Surrogate-model predictions

Formula & Symmetry & System & Theory & Remark & Result \\
\hline
I41/amd LuVO4(100) on R-3m KPrS2(0001) & - & - & ML-r2SCAN+rVV10 with HSE06 band edges & 4f levels left out & VBO (film − the substrate) -3.95 eV \\
La8Mg15As9Pd2Au3 & P-3m1 & - & ML-DFT-PBEsol & - & intrinsic resistivity at 300 K 58 μΩ cm \\
R-3m Sb2Te3(0001) on Pnma Sb2Se3(100) & - & - & ML-r2SCAN+rVV10 with HSE06 band edges & - & VBO (film − the substrate) 0.64 eV \\
BiCr$_2$Mn$_3$FrO$_{14}$ & #119 & - & ML-DFT-r2SCAN & - & ΔH$_f$ -1.79 eV/atom \\
Au2In3Ga3 & C2/m & - & ML-DFT-r2SCAN & - & ω$_p$ 6.42 eV \\
MgNi$_2$ (015) surface & #71 & - & ML-DFT-r2SCAN & - & workfunction 4.18 eV \\
Sn$_2$AlHf$_6$ (30$\bar{3}$2) surface & #189 & - & ML-DFT-PBEsol & - & workfunction 3.99 eV \\
Mn & #213 & isolated Ag impurity & ML-DFT-r2SCAN & - & solution energy referenced to the solute's elemental chemical potential 0.52 eV \\